Estimated by a model fitted to DFT

When ScPt(110) (Pm-3m)/InSb(110) (F-43m) is calculated with surrogate r²SCAN+rVV10 (remark: this method failed a lab check: work of separation), the W_sep is 1.6 J m⁻².
When Be(0001) (P63/mmc)/MoO2(010) (P21/c) is calculated with surrogate r²SCAN+rVV10, the W_sep is 2.8 J m⁻².
We ran surrogate r²SCAN+rVV10 on RhSi(110) (P213)/ThRh3(110) (Pm-3m) and found that its W_sep is 4.2 J m⁻².
When Na(111) (Im-3m)/AlInN2(100) (Pmc21) [wurtzite (11-20)] is calculated with surrogate r²SCAN+rVV10 (remark: this method failed a lab check: work of separation), the W_sep is 1.2 J m⁻².
When Im-3m Fe(110) on I41/amd Sn(100) is calculated with surrogate r²SCAN+rVV10, the W_sep is 2.9 J m⁻².
We ran surrogate r²SCAN+rVV10 on TiW(100) (Fd-3m) [bcc (100)]/SrMg2N2(0001) (P-3m1) (remark: this method failed a lab check: work of separation) and found that its W_sep is 2.2 J m⁻².
We ran surrogate r²SCAN+rVV10 on the Fe(110)–Y2Si2O7(111) interface (remark: this method failed a lab check: a work of adhesion's change between two substrates) and found that its W_sep is 1.1 J m⁻².
When SrTe(100) (Fm-3m)/Sr4As2O(001) (I4/mmm) is calculated with surrogate r²SCAN+rVV10, the W_sep is 0.9 J m⁻².
When VNi3(101) (I4/mmm)/TeO3(0001) (R-3c) is calculated with surrogate r²SCAN+rVV10 (remark: this method failed a lab check: work of separation), the W_sep is 6.2 J m⁻².
When Ni3P(110) (I-4)/LaCu2(0001) (P6/mmm) is calculated with surrogate r²SCAN+rVV10, the W_sep is 2.6 J m⁻².
We ran surrogate r²SCAN+rVV10 on NdZn(110) (Pm-3m)/PdTe(10-10) (P63/mmc) and found that its W_sep is 2 J m⁻².
When F-43m CdSe(110) on Immm RbO(001) is calculated with surrogate r²SCAN+rVV10, the W_sep is 0.3 J m⁻².
We ran surrogate r²SCAN+rVV10 on Mo2GaC(10-10) (P63/mmc)/InAs(110) (F-43m) (remark: this method failed a lab check: work of separation) and found that its W_sep is 1 J m⁻².
When Gd2BiO2(001) (I4/mmm)/BaPd(010) (Cmcm) is calculated with surrogate r²SCAN+rVV10, the W_sep is 1.4 J m⁻².
When Cr3C2(001) (Pnma)/CdSiAs2(110) (I-42d) is calculated with surrogate r²SCAN+rVV10 (remark: this method failed a lab check: work of separation), the W_sep is 2.7 J m⁻².
When Ti3InN(111) (Pm-3m)/Al(110) (Fm-3m) is calculated with surrogate r²SCAN+rVV10, the W_sep is 2.9 J m⁻².
We ran surrogate r²SCAN+rVV10 on P4132 Ta3Al2C(100) on P213 PdGa(100) and found that its W_sep is 3.5 J m⁻².
When As(0001) (R-3m)/LaCuO2(01-12) (R-3m) is calculated with surrogate r²SCAN+rVV10 (remark: this method failed a lab check: work of separation), the W_sep is 0.4 J m⁻².
When Cmcm YSi(001) on P63/mmc SrIn2P2(0001) is calculated with surrogate r²SCAN+rVV10 (remark: this method failed a lab check: work of separation), the W_sep is 1.7 J m⁻².
When P63/mmc Ta4AlC3(0001) on P-3m1 Co2AlSi2(01-11) is calculated with surrogate r²SCAN+rVV10, the W_sep is 4.4 J m⁻².
When I4/mcm Ba3TiS5(001) on P4/nmm LaOBr(001) is calculated with surrogate r²SCAN+rVV10, the W_sep is 0.5 J m⁻².
We ran surrogate r²SCAN+rVV10 on MgS(100) (Fm-3m)/PbTe(100) (Fm-3m) and found that its W_sep is 0.3 J m⁻².
When Ca3SnO(110) (Pm-3m)/CdSnP2(110) (I-42d) is calculated with surrogate r²SCAN+rVV10, the W_sep is 1.2 J m⁻².
When NdCd(100) (Pm-3m)/MgCu2(110) (Fd-3m) is calculated with surrogate r²SCAN+rVV10, the W_sep is 2.5 J m⁻².